ML estimates for real and hypothetical materials (not calculations):

ML-DFT-r2SCAN run on MgAu2Ru6 [C2/m] finished: lowest plasma frequency = 2.5 eV
ML-r²SCAN+rVV10 run on SrV8S16 [P-3m1] finished: lowest plasma frequency = 0.0 eV
ML-DFT-r2SCAN run on ZrW5Nb4 [P4/mmm] finished: lowest plasma frequency = 5.2 eV
ML-DFT-r2SCAN run on Mg6RuGa2 [P-62m] finished: lowest plasma frequency = 4.0 eV
ML-DFT-r2SCAN run on Sc4V3Mo4 [C2/m] finished: lowest plasma frequency = 2.0 eV
ML-DFT-r2SCAN run on Na2LaTi6 [P6/mmm] finished: lowest plasma frequency = 1.5 eV
ML-DFT-r2SCAN run on Ba9Zn2Sb [P4/mmm] finished: lowest plasma frequency = 1.1 eV
ML-DFT-r2SCAN run on BaRhZn2 [R3m] finished: lowest plasma frequency = 2.5 eV
ML-DFT-r2SCAN run on TbMn3Ga12Ru [Pmmn] finished: lowest plasma frequency = 1.9 eV
ML-r²SCAN+U run on Hg2MnSbO4 [P-3m1] finished: lowest plasma frequency = 1.1 eV
ML-DFT-r2SCAN run on Ca4WAu3 [P4/mmm] finished: lowest plasma frequency = 3.0 eV
ML-DFT-r2SCAN run on U4Zr5C9 [P-3] finished: lowest plasma frequency = 1.4 eV
ML-DFT-r2SCAN run on V4MoFe3 [Pmmm] finished: lowest plasma frequency = 4.0 eV
ML-DFT-r2SCAN run on Li4ScIr7O16 [C2] finished: lowest plasma frequency = 0.5 eV
ML-DFT-r2SCAN run on Hf4TiC3 [Pmmm] finished: lowest plasma frequency = 2.3 eV
ML-DFT-r2SCAN run on CaPdAuAl [R3m] finished: lowest plasma frequency = 4.6 eV